A fitted model's guesses (not simulated directly)

With ML-r2SCAN+rVV10 with HSE06 band edges, we obtain for P63/mmc Ru(0001) on Fm-3m KCl(100) (remark: this method failed a lab check) a ΦBn of 2.34 eV.

Calculations on a (112)-oriented AgSb₂Sr surface (P4/nmm, tetragonal) with ML-r2SCAN meta-GGA yield a ΔE_ads(H₂O) at the r²SCAN level of -0.75 eV.